Surrogate-model predictions for materials that may not exist (not first-principles results).

Task: estimate the ML-DFT-r2SCAN result for Ba2Y2InAg3Sn4 (space group P-3m1, No. 164).
Answer: bulk modulus B 52 GPa